None of the values below was calculated or measured; each is a machine-learned estimate of what the named method would yield. Some random noise has been added.

Method: estimated r2SCAN; property: segregation energy (final minus initial energy as the dopant leaves the semiconductor interior for the best interface site); structure: a substitutional Bi atom at the boundary between Ge(110) and a film of Ru$_2$Si (remark: an idealized interface); value: -1.4 eV.
Turning to one Bi atom in place of a host Ge atom placed at the Ru$_2$Si-on-Ge(111) interface (remark: an idealized interface), the estimated r2SCAN dopant segregation energy (positive if the dopant prefers the semiconductor interior to every interface site) amounts to -1.51 eV.
Modelling the Sb/SiGe(100) heterointerface hosting S substituting for Si (remark: an idealized interface) with estimated r2SCAN, one finds that the segregation energy (minimum dopant energy over interface sites minus its energy within the semiconductor) is -2.2 eV.
Note on B substituting for Si at the junction of PtGe$_2$ (CaCl2 type) and Si(100) (remark: an idealized interface): interface segregation energy with estimated r2SCAN is -1.08 eV.
For reference, the estimated r2SCAN segregation energy (minimum dopant energy over interface sites minus its energy within the semiconductor) for PtGe (MnP type) on Si(100) with Zn substituting for Si at the interface (remark: an idealized interface) is about -1.7 eV.
We report the estimated r2SCAN interface segregation energy (referenced to the dopant inside the semiconductor, negative if the best interface site attracts it) for substitutional P at the junction of ScSi and Si(111) (remark: an idealized interface) as -1.0 eV.
According to estimated r2SCAN, the dopant segregation energy (best interface site relative to the semiconductor interior, negative if the interface is preferred) for the Sc$_3$Si$_5$/SiGe(110) heterointerface hosting interstitial Al (remark: an idealized interface) equals -2.43 eV.
The estimated r2SCAN data give the segregation energy (dopant energy at the best interface site minus that inside the semiconductor) for substitutional Sn on the Ge site at the buried interface of PdGe-covered Ge(111) (remark: an idealized interface) as about -0.9 eV.
Based on estimated r2SCAN, the minimum segregation energy (interface minus semiconductor interior, at the most favourable site) for the Au_i defect at the interface that Si(100) forms with Ni$_4$B$_3$ (remark: an idealized interface) is estimated at about -2.69 eV.
The short answer is that the estimated r2SCAN best-site segregation energy for one Au atom in an interstitial position located at the Si(100)/amorphous Sc$_{0.6}$La$_{0.4}$O$_{1.5}$ boundary (remark: an idealized interface; a learned potential made the glass) is about -1.0 eV.
